| compound | symmetry | system | functional | remark | (+1/0) defect level above the top of the valence band [eV] |
|---|---|---|---|---|---|
| Cu1 La1 O1 S1 | P4/nmm | hydrogen incorporated on the oxygen sublattice | ML-r²SCAN with HSE06 band edges | further charges may be stable | 1.99 |
| Co4 O16 P3 V1 | Cmcm | oxygen-site vacancy | ML-r²SCAN with HSE06 band edges | further charges may be stable | 2.01 |
| Ba1 O4 Zn3 | Cm | native oxygen interstitial | ML-r²SCAN with HSE06 band edges | further charges may be stable | 0.78 |
| Cs1 S2 Sb1 | P-1 | sulfur-site vacancy | ML-r²SCAN+rVV10 with HSE06 band edges | further charges may be stable | 1.08 |